# ML estimates for known or invented materials

When HfRuZn4 (space group F-43m) is calculated with ML-r2SCAN, the shear modulus is 98 GPa.
We ran ML-r2SCAN+rVV10 with HSE06 band edges on the Fd-3m ZnFe2O4(111)/I-42d SiO2(001) heterojunction and found that its valence offset (film less substrate) is 2.05 eV.
We ran ML-r2SCAN on a (112)-oriented surface of ordered Na0.5Li0.5ThSbO (space group P-4m2) and found that its surface energy is 0.79 J/m2.
When Ti10YSb5 (space group I422) is calculated with ML-r2SCAN, the formation energy is -0.57 eV/atom.
When KYSiTe4 (space group P21) is calculated with ML-r2SCAN+rVV10, the formation energy is -0.99 eV/atom.
We ran ML-r2SCAN on the Ni_Te + Te_Ni antisite pair in nickel monotelluride (space group P63/mmc) (charge: 0) and found that its energy to exchange two nearby atoms is 4.16 eV.
When NiSb4Se4 (space group R-3m) is calculated with ML-r2SCAN+rVV10, the bulk modulus is 38.7 GPa.
We ran ML-r2SCAN on lead in silver at 800 K and found that its free energy of segregation to grain boundaries is -0.28 eV.
When Ti6ZnSb (space group P-6m2) is calculated with ML-r2SCAN+rVV10, the plasma frequency is 2.00 eV.
When CaRh2B2C (space group I4/mmm) is calculated with ML-LDA, the shear modulus is 60 GPa.
When melt-quenched amorphous Hf26Zr7.7Pb6.9O29.7N29.7 is calculated with ML-r2SCAN with HSE06's shift (remark: a learned potential made the glass; this method failed a lab check), the predicted Tauc gap is 2.86 eV.
We ran ML-r2SCAN on Tb deposited on 4H-SiC(0001) and found that its interface energy is 0.70 J/m².
When the Hf0.7Ga0.3O1.59P0.18/GaAs interface is calculated with ML-r2SCAN with hybrid band edges (remark: a learned potential made the glass; this method failed a lab check), the electron barrier is 1.89 eV.
We ran ML-r2SCAN on crystalline Au3Sb on an Al2O3 substrate (remark: a learned potential made the glass) and found that its unrelaxed work of separation is 0.48 J/m².
When the InP/AlAs interface, coherently strained to (001)-oriented GaAs0.25Sb0.75 is calculated with ML-HSE06 + SOC (remark: this method failed a lab check), the hole barrier from the first layer into the second is -0.07 eV.
We ran ML-r2SCAN with HSE06 band edges on VH2 deposited on Ge(111) (remark: this method failed a lab check) and found that its electron barrier is 0.57 eV.
We ran ML-r2SCAN+rVV10 with HSE06 band edges on SnSe monolayer on a VTe2 electrode (remark: this method failed a lab check) and found that its electron barrier is 1.34 eV.
We ran ML-RPBE on a (103)-oriented surface of HfTi2N2 (space group Immm) and found that its adsorption energy of H by RPBE is -0.62 eV.
When a (-111)-oriented surface of Zn3(VO4)2·4H2O (space group P-1) is calculated with ML-r2SCAN+rVV10, the surface energy is 0.55 J/m2.
When an O-on-Sb substitution (OSb) in KSb (space group P21/c) (in the growth environment that most promotes this defect) is calculated with ML-r2SCAN+rVV10 with HSE06 band edges (remark: further charges may be stable), the formation energy with Fermi level in mid gap is 1.69 eV.
When I4/mmm WSi2(101)/F-43m AlP(110) is calculated with ML-r2SCAN+rVV10 with HSE06 band edges (remark: this method failed a lab check), the electron barrier is 0.52 eV.
We ran ML-HSE06 on Ag2MgSnTe4 (space group I-4) and found that its predicted band gap is 1.11 eV.
When a neutral W vacancy in AgInW2O8 (space group P2/c) (W-rich) is calculated with ML-r2SCAN, the formation energy is 12.71 eV.
We ran ML-r2SCAN+rVV10 on P4/mmm Sr2Nb5O9(001)/P4/nmm SnO(001) (remark: this method failed a lab check) and found that its work of separation is 0.69 J/m².